Neural-network predictions for known or invented materials.

Q: What does ML-r²SCAN give for InRh3Ho2(20-21) surface (space group P-3m1, No. 164)?
A: The E_vac − E_F is 3.52 eV.

Task: estimate the ML-r²SCAN result for the (Ag_Sc + Sc_Ag) defect complex in AgRh2Sc (space group Fm-3m, No. 225) (charge: 0).
Answer: total energy change on exchanging the positions of two nearby atoms 0.45 eV

Q: What does ML-r²SCAN give for melt-quenched amorphous 79.6SiO2–7.5Ta2O5–12.9TiO2 (mol%) (remark: a learned potential made the glass)?
A: The predicted bandgap with tail states is 3.80 eV.

Task: estimate the ML-r²SCAN result for the Ti3Pt/ZnS(001) interface.
Answer: interface energy -0.16 J/m²

Task: estimate the ML-r2SCAN+rVV10 with HSE06 band edges result for a Cu3Sn(021) [Pmmn] contact to SrTa2O6(101) [Pnma] (remark: this method failed a lab check).
Answer: n-type SBH 1.32 eV

Q: What does ML-PBEsol+U give for La4Gd6Cu5O20 (space group Amm2) (remark: without LO-TO splitting)?
A: The top zone-centre optical mode is 631 cm⁻¹.

Task: estimate the ML-r2SCAN with HSE06 band edges result for a Mg atom occupying a S lattice site in Nd2S3O12 (space group C2/c, No. 15) (remark: further charges may be stable; 4f levels left out).
Answer: acceptor level (0/1−) above E_v 2.38 eV

Q: What does ML-r2SCAN+rVV10 give for NiAsSe3(0001) surface (space group R-3, No. 148) (from the bulk band edges)?
A: The ionization energy is 5.57 eV.

Q: What does ML-r2SCAN+rVV10 give for amorphous Hf66Si18Sr16 oxynitride with 32% N (remark: a learned potential made the glass)?
A: The E_form is -2.87 eV per atom.

Task: estimate the ML-r2SCAN+rVV10 with HSE06 band edges result for a Ni3Se2(01-12) [R32] contact to BN(100) [F-43m] (remark: this method failed a lab check).
Answer: n-type SBH 3.81 eV

Q: What does an ML model of the study of a defect (r2SCAN+rVV10, against HSE06's band edges) give for interstitial H in ZnCu2GeTe3S (space group Cm, No. 8) (remark: further charges may be stable)?
A: The defect formation energy at mid-gap under the most favorable growth conditions is 1.68 eV.

Task: estimate the ML-r2SCAN with HSE06 band edges result for a Nb atom occupying a Zr lattice site in ZrMgN2 (space group I41/amd, No. 141) (Δμ at the growth limit of lowest defect ΔH_f) (remark: further charges may be stable).
Answer: E_form (E_F at midgap) -0.27 eV